Machine-learning estimates, not calculations

{"compound": "interface between Os(0001) and TiO2(110) (brookite type)", "method": "estimated r²SCAN+rVV10", "remark": "this method failed a lab check: a work of adhesion's change between two substrates", "work of separation [J/m²]": 1.3}
{"compound": "W(110) (Im-3m)/ScB2(0001) (P6/mmm) stack", "method": "estimated r²SCAN+rVV10", "work of separation [J/m²]": 6.4}
{"compound": "Mo3Ga(100) (Pm-3n)/Mg(0001) (P63/mmc) stack", "method": "estimated r²SCAN+rVV10", "work of separation [J/m²]": 2.4}
{"compound": "interface between V(110) and TaN-terminated TaN(11−21) (ε-TaN type)", "method": "estimated r²SCAN+rVV10", "remark": "this method has passed no lab check, and failed one on pairs that react", "work of separation [J/m²]": 4.1}
{"compound": "Pd2Ge(11-21) (P-62m)/BiNbO4(010) (Pnna) stack", "method": "estimated r²SCAN+rVV10", "remark": "this method failed a lab check: work of separation", "work of separation [J/m²]": 0.9}
{"compound": "Pa(101) (I4/mmm)/CdS(110) (F-43m) stack", "method": "estimated r²SCAN+rVV10", "remark": "this method failed a lab check: work of separation", "work of separation [J/m²]": 2.4}
{"compound": "I4/mmm Sr2ZnN2(001) on P21/c ZrO2(111)", "method": "estimated r²SCAN+rVV10", "work of separation [J/m²]": 0.8}
{"compound": "Nb3Si2(100) (P4/mbm)/CdCl2(0001) (R-3m) stack", "method": "estimated r²SCAN+rVV10", "remark": "this method failed a lab check: work of separation", "work of separation [J/m²]": 1.2}